A fitted model's guesses (not calculations):

Mg3Ga2P4 (space group P-6c2, #188)
functional: ML-r2SCAN + spin-orbit coupling
valence-band linear Rashba/Dresselhaus spin-splitting coefficient: 0.0254 eV Å

Ba3GaTe4Cl (space group C2/c)
functional: ML-r2SCAN + spin-orbit coupling
valence-band linear Rashba/Dresselhaus spin-splitting coefficient: 0.0000 eV Å

C7H9Br4NTi (space group Aea2)
functional: ML-r2SCAN + spin-orbit coupling
valence-band linear Rashba/Dresselhaus spin-splitting coefficient: 0.1113 eV Å

NdBi3O4Cl4 (space group Pmm2)
functional: ML-r2SCAN + spin-orbit coupling
valence-band linear Rashba/Dresselhaus spin-splitting coefficient: 0.1867 eV Å

Fe2RuRhCl6F6 (space group P21/c, #14)
functional: ML-r2SCAN + spin-orbit coupling
valence-band linear Rashba/Dresselhaus spin-splitting coefficient: 0.0000 eV Å

Zn4SnTiO8 (space group C2/m, #12)
functional: ML-r2SCAN + spin-orbit coupling
valence-band linear Rashba/Dresselhaus spin-splitting coefficient: 0.0000 eV Å

ScBiSe2S (space group P1)
functional: ML-r2SCAN + spin-orbit coupling
valence-band linear Rashba/Dresselhaus spin-splitting coefficient: 0.3891 eV Å

Zn2In4Cu4Te3S7 (space group P31m)
functional: ML-r2SCAN + spin-orbit coupling
valence-band linear Rashba/Dresselhaus spin-splitting coefficient: 0.1643 eV Å